Machine-learning estimates, not calculations

formula	symmetry	case	functional	remark	result
beta-Ga2O3	C2/m	Sb at a Ga site paired with a Si atom occupying a Ga site	surrogate HSE06	-	binding energy when E_F lies at the host's own trapped hole's level -0.56 eV
4H-SiC	-	complex of Si at a C site and W on the Si site	ML-HSE06	-	E_B (neutral) 0.86 eV
AlAs	-	diffusing Ba interstitials in charge state +2, zinc-blende	surrogate r2SCAN	-	hopping barrier for long-range diffusion 1.32 eV
Si3N4	P63/m	diffusing As interstitials in the 0 charge state, β-phase	ML-predicted r2SCAN	-	migration barrier 0.24 eV
zinc-blende InP	-	nearest-neighbour configuration of the As_In substitutional defect and a vacant In site	ML-HSE06	shallow levels aren't counted	ε(0/-1) − E_V 0.55 eV
ZnO	P63mc	interstitial Ti diffusion, wurtzite, charge 0	surrogate r2SCAN	-	migration barrier 1.13 eV
α-quartz GeO2	P3121	lithium atom occupying a germanium site next to a sodium interstitial	ML-HSE06	-	binding energy (attraction positive) for Li_Ge(0) + Na_i(+1) → Li_Ge–Na_i(+1) 1.23 eV
polar orthorhombic HfO2	-	interstitial Fe atoms in the 0 charge state	ML-predicted r2SCAN	-	migration barrier 1.78 eV
In2O3	-	interstitial He [+2], bixbyite	ML-estimated r2SCAN	-	migration barrier 1.16 eV
bulk hexagonal BN	-	complex of a K_B substitution and Li at a B site	ML-HSE06	shallow levels aren't counted	thermodynamic -1/-2 level above the valence band 3.07 eV
TiO2	P42/mnm	Mo migration by the interstitial mechanism, rutile, charge +6	ML-predicted HSE06	-	migration barrier 1.3 eV
bixbyite Sc2O3	-	interstitial Cu atom in charge state +2	ML-r2SCAN	-	long-range migration barrier 1.05 eV
zinc-blende ZnSe	-	Ge at a site normally held by Zn next to the Ti-on-Zn substitution	estimated HSE06	shallow levels aren't counted	ε(+4/+3) − E_V 0.22 eV
wurtzite AlN	P63mc	Lu replacing an Al atom paired with a Mn atom occupying an Al site	ML-estimated HSE06	shallow levels aren't counted	+1/0 level below the conduction band minimum 4.29 eV
hafnon, HfSiO4	-	F-on-O substitution and Y occupying one Hf site side by side	ML-HSE06	shallow levels aren't counted	ε(0/-2) measured down from the conduction band edge 1.33 eV
2H-MoS2	P63/mmc	Nb on Mo's site next to a vacancy of S	ML-estimated HSE06	-	binding energy (positive if they attract) (Nb_Mo(-1) + v_S(-1) → Nb_Mo–v_S(-2)) -0.51 eV
alpha-SnO	-	Ti on Sn's site next to interstitial K	estimated HSE06	-	binding energy of the neutral pair 0.07 eV
germanium	-	Au occupying one Ge site directly beside B occupying one Ge site	surrogate HSE06	shallow levels aren't counted	+1/0 thermodynamic level (from VBM) 0.02 eV
zinc-blende ZnTe	-	Mg on Zn's site next to interstitial H	ML-estimated HSE06	-	binding energy, neutral complex from neutral partners 0.17 eV
diamond cubic Si	Fd-3m	C interstitial beside an Ag_Si substitution	estimated HSE06	shallow levels aren't counted	transition level above valence band (-1/-2) 1.14 eV
hexagonal GaN	-	substitutional carbon on the nitrogen sublattice next to substitutional yttrium on the gallium sublattice	ML-HSE06	-	fixed-charge binding energy (q = +5) 0.85 eV
ZnS	F-43m	vacancy-mediated N_S (V_S partner) with charge 0, zinc-blende	ML-estimated HSE06	-	migration barrier 2.49 eV
rutile SnO2	P42/mnm	vacancy of O next to interstitial Cu	ML-predicted HSE06	-	binding energy (positive if they attract) (Fermi level at the valence band's top) -1.4 eV
InGaZnO4	P2/m	strontium replacing a gallium atom beside gallium in place of one zinc atom, an ordered alloy	ML-predicted HSE06	shallow levels aren't counted	+1/0 charge-state transition energy above the VBM 0.39 eV